Crystal, Symmetry, Theory, 11 component of the elastic stiffness tensor in Voigt notation [GPa]
Zr2AlAs, P63/mmc, ML-r²SCAN, 168
La3In13O24, "C2, no. 5", ML-r²SCAN, 227